Estimates for ideal, clean interfaces

According to estimated r²SCAN+rVV10, the FePt(100) (P4/mmm)/ZnO(112̄0) (P6₃mc) interface (remark: this method failed a lab check: work of separation) has a work of separation W_sep of 1.63 J m-2.